Approximate values from a learned model.

Calculations on a Cd(0001)/RuO$_2$(110) stack with ML-r²SCAN+rVV10 (remark: this method failed a lab check) yield an interfacial work of separation of 1.5 J m⁻².
With ML-r²SCAN+U, we obtain for the (01-15) facet of V$_2$Ni$_2$ZnO$_8$ (No. 148) (from the bulk band edges) an ionization energy of 7.9 eV.
With ML-r²SCAN+rVV10 with HSE06 band edges, we obtain for monolayer ZrS2 on ZrSiTe (remark: this method failed a lab check) an n-type Schottky barrier height of 0.3 eV.
Calculations on rhombohedral BaSnF6 (10-10) on a cubic BaZrO3 (110) substrate with ML-r²SCAN+rVV10 with HSE06 band edges yield a valence band lineup (film measured from the substrate) of -3.9 eV.